Output of a DFT surrogate for known or invented materials (not first-principles results)

ML-r²SCAN predicts that the Sn–Si antisite pair in ordered TiSn0.75Si0.25 (P21/m, monoclinic) (charge: 0) has a ΔE for site exchange of a nearby atom pair of 0.11 eV. ML-r²SCAN gives the B–Zr antisite pair in Zr2B (I4/mcm, tetragonal) (charge: 0) a ΔE for site exchange of a nearby atom pair of 5.47 eV. ML-r²SCAN gives the Y–S antisite pair in CeY3S6 (P21/m, monoclinic) (charge: 0) a ΔE for site exchange of a nearby atom pair of 7.34 eV. ML-r²SCAN gives Lu and Zn on each other's sites in ZnLu2O4 (Fd-3m) (charge: 0) a ΔE for site exchange of a nearby atom pair of 1.13 eV. ML-r2SCAN+rVV10 predicts that the Se–Nb antisite pair in Nb2Se (P4/nmm, tetragonal) (charge: 0) has a ΔE for site exchange of a nearby atom pair of 3.14 eV. ML-r²SCAN predicts that the B–Ba antisite pair in BaCu2BS4 (I-42m, tetragonal) (charge: 0) has a ΔE for site exchange of a nearby atom pair of 4.73 eV. ML-r²SCAN predicts that the Al–Sc antisite pair in Sc2Al (P63/mmc, hexagonal) (charge: 0) has a ΔE for site exchange of a nearby atom pair of 1.70 eV. ML-r²SCAN gives the Ga–Ge antisite pair in SrGaGe (P63/mmc, hexagonal) (charge: 0) a ΔE for site exchange of a nearby atom pair of 0.24 eV. ML-r²SCAN predicts that the Al–Rh antisite pair in Ac3Al2RhO9 (P-3m1, trigonal) (charge: 0) has a ΔE for site exchange of a nearby atom pair of 0.28 eV. ML-r²SCAN predicts that the Ti–Zr antisite pair in ordered Zr0.75Ti0.25C (Pm-3m, cubic) (charge: 0) has a ΔE for site exchange of a nearby atom pair of -0.07 eV. ML-r²SCAN gives the Zr–Sr antisite pair in Sr6ZrO8 (P1, triclinic) (charge: 0) a ΔE for site exchange of a nearby atom pair of 1.41 eV. ML-r²SCAN gives the Al–In antisite pair in ordered In0.5Al0.5N (Pmc21, orthorhombic) (charge: 0) a ΔE for site exchange of a nearby atom pair of 0.12 eV. ML-r²SCAN gives the Si–Zn antisite pair in Sr2Zn4GaSi3 (P-4m2, tetragonal) (charge: 0) a ΔE for site exchange of a nearby atom pair of -0.06 eV. ML-r²SCAN predicts that the Eu–Zr antisite pair in Eu5Zr3S12 (P-62m, hexagonal) (charge: 0) has a ΔE for site exchange of a nearby atom pair of 1.47 eV. ML-r²SCAN gives the Ge–Sr antisite pair in Sr2Au4InGe3 (P-4m2, tetragonal) (charge: 0) a ΔE for site exchange of a nearby atom pair of 2.36 eV. ML-r²SCAN predicts that the C–H antisite pair in C12H12CoO6 (P21/c, monoclinic) (charge: 0) has a ΔE for site exchange of a nearby atom pair of 1.27 eV. ML-r²SCAN predicts that the Al–Ir antisite pair in IrAl3 (P63/mmc, hexagonal) (charge: 0) has a ΔE for site exchange of a nearby atom pair of 1.76 eV. ML-r²SCAN gives the Cd–Zn antisite pair in ordered SrCd0.5Zn0.5TeSe (P3m1, trigonal) (charge: 0) a ΔE for site exchange of a nearby atom pair of -0.24 eV. ML-r²SCAN gives the Al–Ge antisite pair in FeAlGe (P4/nmm, tetragonal) (charge: 0) a ΔE for site exchange of a nearby atom pair of 0.61 eV. ML-r²SCAN gives the Gd–Tb antisite pair in Gd11Tb5O24 (C2/c, monoclinic) (charge: 0) a ΔE for site exchange of a nearby atom pair of -0.05 eV. ML-r²SCAN predicts that Ge and Ni on each other's sites in Er4Ni7Ge6 (Im-3m) (charge: 0) has a ΔE for site exchange of a nearby atom pair of 1.76 eV. ML-r²SCAN predicts that the Al–Y antisite pair in YAl7N8 (Cm, monoclinic) (charge: 0) has a ΔE for site exchange of a nearby atom pair of -1.14 eV. ML-r²SCAN gives the Zr–B antisite pair in ZrNiBeB (Cmcm, orthorhombic) (charge: 0) a ΔE for site exchange of a nearby atom pair of 5.12 eV. ML-r²SCAN gives the Si–Zn antisite pair in ZnSi2N2 (P-42m, tetragonal) (charge: 0) a ΔE for site exchange of a nearby atom pair of 1.39 eV.